Predictions of a model fitted to DFT for materials that may not exist.

benitoite-type BaSi4O9, iron-on-silicon substitution (FeSi) by ML-r2SCAN with HSE06 band edges (remark: further charges may be stable) => E(1+/0) - E_VBM 1.3 eV